# Output of a DFT surrogate (not simulated directly)

| crystal | space group | system | theory | lattice thermal conductivity without isotope scattering [W/mK] |
|---|---|---|---|---|
| Sr2ZnPN | P21/m | at 300 K | ML-DFT-r2SCAN | 4.4 |